Values estimated by a neural network for real and hypothetical materials (not first-principles results)

VCr6NiSnAs2Se7 (space group C2/m) by ML-r²SCAN+rVV10 -> E_coh (SOC) 3.91 eV/atom
tetragonal Ba2ZnN2 (001) on top of hexagonal MoTe2 (0001) by ML-r²SCAN+rVV10 -> shortest interfacial contact distance 3.57 Å
cubic CaTe (100) on top of rhombohedral PtCoO2 (0001) by ML-r²SCAN+rVV10 -> shortest interfacial contact distance 2.63 Å
Cr1 Nd2 O6 Ru1 (space group #14) by ML-r²SCAN+U (remark: 4f levels left out) -> estimated minimum direct energy gap 0.63 eV
K6 P4 Rb2 S9 Se3 (space group #12) by ML-r²SCAN+rVV10 shifted to the HSE06 gap -> photon energy hν at the 1 per micron onset of direct absorption 3.44 eV
Ga2 Ni1 Zn1 (space group #12) by ML-DFT (r2SCAN) -> shear wave velocity 2.51 km/s
Ag2 Co11 Nb1 V1 (space group #123) by ML-DFT (r2SCAN) -> paramagnetic Curie–Weiss temperature 979 K
As1 Ga1 Rh2 (space group #63) by ML-DFT (r2SCAN) -> largest principal plasma frequency 5.02 eV